Surrogate-model predictions for real and hypothetical materials (not calculations):

When Al0.8125Ga0.1875Sb/Al0.3125Ga0.6875Sb on GaSb(110) is calculated with ML-HSE06 with spin–orbit coupling (remark: this method failed a lab check), the valence band offset Ev(Al0.8125Ga0.1875Sb) − Ev(Al0.3125Ga0.6875Sb) is -0.21 eV.
When the In0.5625Al0.4375As0.9375Sb0.0625/ZnTe heterojunction, pseudomorphic on GaSb(001) is calculated with ML-HSE06 with spin–orbit coupling (remark: this method failed a lab check), the valence band offset Ev(In0.5625Al0.4375As0.9375Sb0.0625) − Ev(ZnTe) is 0.05 eV.
We ran ML-HSE06 with spin–orbit coupling on the GaSb/In0.9375Ga0.0625As0.8125Sb0.1875 heterojunction, pseudomorphic on AlAs0.25Sb0.75(001) (remark: this method failed a lab check) and found that its valence band offset Ev(GaSb) − Ev(In0.9375Ga0.0625As0.8125Sb0.1875) is 0.40 eV.
When the Sn/SiGe (Ge fraction 0.5) heterojunction, pseudomorphic on Si(110) is calculated with ML-HSE06 with spin–orbit coupling (remark: this method failed a lab check), the valence band offset Ev(Sn) − Ev(Si0.5Ge0.5) is 0.72 eV.
When the InAs/In0.25Al0.75As0.25Sb0.75 heterojunction, pseudomorphic on GaSb(001) is calculated with ML-HSE06 with spin–orbit coupling (remark: this method failed a lab check), the valence band offset Ev(InAs) − Ev(In0.25Al0.75As0.25Sb0.75) is -0.20 eV.
We ran ML-HSE06 with spin–orbit coupling on the CdMgS (Cd fraction 0.75)/InP heterojunction, pseudomorphic on GaAs(001) (remark: this method failed a lab check) and found that its valence band offset Ev(Cd0.75Mg0.25S) − Ev(InP) is -1.25 eV.
We ran ML-HSE06 with spin–orbit coupling on In0.3125Ga0.6875Sb/In0.625Al0.375As0.25P0.75 on In0.75Al0.25As(001) (remark: this method failed a lab check) and found that its valence band offset Ev(In0.3125Ga0.6875Sb) − Ev(In0.625Al0.375As0.25P0.75) is 1.18 eV.
We ran ML-HSE06 with spin–orbit coupling on the GaAsP (P fraction 0.125)/AlGaAs (Al fraction 0.9375) heterojunction, pseudomorphic on In0.875Ga0.125P(001) (remark: this method failed a lab check) and found that its valence band offset Ev(GaAs0.875P0.125) − Ev(Al0.9375Ga0.0625As) is 0.53 eV.
When the InAlAs (In fraction 0.25)/InAlP (In fraction 0.875) heterojunction, pseudomorphic on InP(001) is calculated with ML-HSE06 with spin–orbit coupling (remark: this method failed a lab check), the valence band offset Ev(In0.25Al0.75As) − Ev(In0.875Al0.125P) is 0.17 eV.
When Si0.25Ge0.75/GaAs0.3125P0.4375Sb0.25 on GaAs(001) is calculated with ML-HSE06 with spin–orbit coupling (remark: this method failed a lab check), the valence band offset Ev(Si0.25Ge0.75) − Ev(GaAs0.3125P0.4375Sb0.25) is 0.22 eV.
We ran ML-HSE06 with spin–orbit coupling on the InGaP (In fraction 0.125)/In0.5625Al0.4375As0.0625P0.9375 heterojunction, pseudomorphic on GaAs(110) (remark: this method failed a lab check) and found that its valence band offset Ev(In0.125Ga0.875P) − Ev(In0.5625Al0.4375As0.0625P0.9375) is 0.23 eV.
When the InAsP (P fraction 0.9375)/InAlAs (In fraction 0.25) heterojunction, pseudomorphic on GaSb(110) is calculated with ML-HSE06 with spin–orbit coupling (remark: this method failed a lab check), the valence band offset Ev(InAs0.0625P0.9375) − Ev(In0.25Al0.75As) is -0.11 eV.
When Zn0.5Mg0.5Se/In0.25Al0.75P on Ge(110) is calculated with ML-HSE06 with spin–orbit coupling (remark: this method failed a lab check), the valence band offset Ev(Zn0.5Mg0.5Se) − Ev(In0.25Al0.75P) is -0.59 eV.
We ran ML-HSE06 with spin–orbit coupling on the GaAsP (P fraction 0.125)/GaAs heterojunction, pseudomorphic on InP(001) (remark: this method failed a lab check) and found that its valence band offset Ev(GaAs0.875P0.125) − Ev(GaAs) is -0.01 eV.
We ran ML-HSE06 with spin–orbit coupling on the AlGaAs (Al fraction 0.375)/ZnCdSe (Zn fraction 0.5625) heterojunction, pseudomorphic on InAs(001) (remark: this method failed a lab check) and found that its valence band offset Ev(Al0.375Ga0.625As) − Ev(Zn0.5625Cd0.4375Se) is 0.78 eV.
When the Al0.125Ga0.875As0.5625Sb0.4375/In0.4375Al0.3125Ga0.25As heterojunction, pseudomorphic on InP(110) is calculated with ML-HSE06 with spin–orbit coupling (remark: this method failed a lab check), the valence band offset Ev(Al0.125Ga0.875As0.5625Sb0.4375) − Ev(In0.4375Al0.3125Ga0.25As) is 0.47 eV.
When the ZnCdTe (Zn fraction 0.25)/Zn0.1875Cd0.0625Mg0.75Te heterojunction, pseudomorphic on CdTe(001) is calculated with ML-HSE06 with spin–orbit coupling (remark: this method failed a lab check), the valence band offset Ev(Zn0.25Cd0.75Te) − Ev(Zn0.1875Cd0.0625Mg0.75Te) is 0.50 eV.
We ran ML-HSE06 with spin–orbit coupling on the AlGaN (Al fraction 0.5)/In0.0625Al0.375Ga0.5625N heterojunction, pseudomorphic on In0.0625Ga0.9375N(0001) (remark: this method failed a lab check) and found that its valence band offset Ev(Al0.5Ga0.5N) − Ev(In0.0625Al0.375Ga0.5625N) is -0.08 eV.
We ran ML-HSE06 with spin–orbit coupling on the InGaAs (In fraction 0.375)/In0.875Al0.125As0.375P0.625 heterojunction, pseudomorphic on InP(001) (remark: this method failed a lab check) and found that its valence band offset Ev(In0.375Ga0.625As) − Ev(In0.875Al0.125As0.375P0.625) is 0.34 eV.
We ran ML-HSE06 with spin–orbit coupling on Al0.125Ga0.875As/GaAs0.1875Sb0.8125 on AlAs0.1875P0.8125(110) (remark: this method failed a lab check) and found that its valence band offset Ev(Al0.125Ga0.875As) − Ev(GaAs0.1875Sb0.8125) is -1.11 eV.
We ran ML-HSE06 with spin–orbit coupling on the Si/SiGe (Ge fraction 0.0625) heterojunction, pseudomorphic on Si0.84375Ge0.15625(001) (remark: this method failed a lab check) and found that its valence band offset Ev(Si) − Ev(Si0.9375Ge0.0625) is -0.03 eV.
We ran ML-HSE06 with spin–orbit coupling on the Zn0.5Mg0.5S0.125Se0.875/GaAsP (P fraction 0.4375) heterojunction, pseudomorphic on GaAs(001) (remark: this method failed a lab check) and found that its valence band offset Ev(Zn0.5Mg0.5S0.125Se0.875) − Ev(GaAs0.5625P0.4375) is -1.26 eV.
When the Al0.125Ga0.875As0.8125P0.1875/InGaP (In fraction 0.25) heterojunction, pseudomorphic on AlAs0.4375P0.5625(110) is calculated with ML-HSE06 with spin–orbit coupling (remark: this method failed a lab check), the valence band offset Ev(Al0.125Ga0.875As0.8125P0.1875) − Ev(In0.25Ga0.75P) is 0.40 eV.
We ran ML-HSE06 with spin–orbit coupling on the InAsP (P fraction 0.8125)/AlAsSb (Sb fraction 0.5) heterojunction, pseudomorphic on In0.625Al0.375As(001) (remark: this method failed a lab check) and found that its valence band offset Ev(InAs0.1875P0.8125) − Ev(AlAs0.5Sb0.5) is -0.28 eV.